Values estimated by a neural network for materials that may not exist (not simulated directly).

Formula	Symmetry	Case	Method	Electron work function [eV]
monoclinic palladium telluride Pd5Te3(001) surface	C2	-	ML-r2SCAN	4.72
Al5Si2Ge3B	Cm	(110) surface	ML-r2SCAN	4.51
rhombohedral Hf8CN4(10-14) surface	R-3m	-	ML-r2SCAN	3.28
monoclinic Mg3Ti2Nb8AlSn(13-1) surface	Pm	-	ML-r2SCAN	3.92